Surrogate-model predictions

We ran ML-predicted r²SCAN+rVV10 on C15 YNi2(100) with a δ-NbN(100) overlayer and found that its work of separation is 2.56 J/m². We ran ML-predicted r²SCAN+rVV10 on hexagonal MoS2(0001) with a cubic BAs(111)B overlayer and found that its work of separation is 0.31 J/m². We ran ML-predicted r²SCAN+rVV10 on tetragonal InGaAs2(100) [zincblende (110)] with a rock-salt KI(110) overlayer and found that its work of separation is 0.31 J/m². We ran ML-predicted r²SCAN+rVV10 on hexagonal Mg(0001) with a tetragonal NbPd3(001) overlayer and found that its work of separation is 3.03 J/m².